## PoMn5O12 (I212121), (121) surface
ML-DFT (r2SCAN) results
surface energy: 0.93 J/m²

## AlH (Fm-3m), (111) surface
ML-DFT (r2SCAN) results
surface energy: 0.38 J/m²

## Nd₉Hf₉Zn₂HgSb₃O₄₂ (P2₁/m), (101̄) surface
ML-DFT (r2SCAN) results
surface energy: 1.37 J/m²

## Al₅Cu₄Br (Immm), (105) surface
ML-r²SCAN+rVV10 results
surface energy: 0.83 J/m²

## La3GeC (Pm-3m), (111) surface
ML-DFT (PBEsol) results
surface energy: 0.92 J/m²

## Zn₂Ge₇O₁₆ (P4̄b2), (221) surface
ML-DFT (r2SCAN) results
surface energy: 1.19 J/m²

## KHoO₂ (R3̄m), (0001) surface
ML-r²SCAN+rVV10 results
surface energy: 0.91 J/m²

## Ce₄Zn₂N (Fd3̄m), (111) surface
ML-r²SCAN+rVV10 results
surface energy: 1.21 J/m²

## Ni₂PdCrO₈ (Cmm2), (010) surface
ML-DFT (r2SCAN) results
surface energy: 0.78 J/m²

## LaPd₆In (P4/mmm), (112) surface
ML-DFT (r2SCAN) results
surface energy: 1.21 J/m²

## CuGeCl₆ (P1̄), (101̄) surface
ML-r²SCAN+U+rVV10 results
surface energy: 0.15 J/m²

## Gd4Ga2HfWO12 (P4/m), (112) surface
ML-DFT (r2SCAN) results
surface energy: 1.17 J/m²